Learned estimates of DFT results for real and hypothetical materials (not simulated directly).

ML-r2SCAN meta-GGA gives YTe on ZnTe(110) an interface energy of -0.40 J/m².
ML-r²SCAN+rVV10 predicts that 1L ZrSe₂ contacted by Ag(111) has a unrelaxed work of separation of 0.84 J/m².
ML-r2SCAN meta-GGA predicts that an amorphous SiO₂/HfO₂ stack with an oxide layer whose cations are 50% lutetium and 50% tin (remark: a learned potential made the glass; this method failed a lab check; the HfO2 is largely crystalline) has a threshold shift of -0.131 V.
ML-r2SCAN meta-GGA predicts that CaTi2In6Pt4Rh10 (space group Fmm2) has a bulk modulus of 181 GPa.
ML-r2SCAN meta-GGA predicts that orthorhombic Ga₄Pt₂Na (space group #62) has an energy of formation of -0.55 eV/atom.
ML-r²SCAN+rVV10 with HSE06 band edges gives the body-centered tetragonal In(101)/β-Ba₂TiO₄(010) interface (remark: this method failed a lab check) an electron barrier of 2.40 eV.
ML-HSE06 with spin–orbit coupling predicts that the interface of GaP with In₀.₀₆₂₅Al₀.₉₃₇₅P on a (001) AlAs substrate (remark: this method failed a lab check) has an electron barrier from the first layer into the second of -0.25 eV.
ML-r2SCAN meta-GGA gives Ag and Sn on each other's sites in YAgSn (space group P63mc) (charge: 0) an energy to exchange two nearby atoms of 1.92 eV.
ML-r²SCAN+rVV10 predicts that Fm-3m KF(100) on F-43m GaSb(110) (remark: this method failed a lab check) has a work of separation of 0.17 J/m².
ML-HSE06 with spin–orbit coupling predicts that InAs0.0625P0.9375/AlSb on In0.375Ga0.625As(001) (remark: this method failed a lab check) has an electron barrier from the first layer into the second of 0.50 eV.
ML-r²SCAN+rVV10 gives SbInO2(OH)2 (space group Cm) a shear modulus of 26.7 GPa.
ML-r²SCAN+rVV10 gives amorphous silicon-tellurium-selenium (27 at.% Si, 55 at.% Te and 18 at.% Se) (remark: a learned potential made the glass) a density of 4.32 g/cm³.
ML-HSE06 hybrid DFT predicts that monoclinic C₆H₁₈Mn₂O₁₆ (space group #13) has an electronic permittivity of 2.35.
ML-r²SCAN+U gives triclinic Pd₃Bi₄CrNb₄O₂₄ (space group #2) (absolute temperature 300 K) an isotopically pure lattice thermal conductivity of 2.57 W/(m K).
ML-r2SCAN meta-GGA predicts that monoclinic GaCo₄Mn₂ (space group #11) has a predicted band gap of 0.00 eV.
ML-DFT (PBEsol) predicts that orthorhombic Ga₈NiTeRuSe (space group #51) has a bulk modulus of 64 GPa.